Rough figures, taken from calculations and perturbed at random

The Al_Ge-V_Ge pair, q = -5 in GeO2 in P42/mnm (rutile) was studied in approximate r2SCAN (remark: The guest and the vacancy have formal charges of one sign, so they may repel, and be kept together only by the definition), where its migration barrier (along [1 -1 0]) equals 2.66 eV.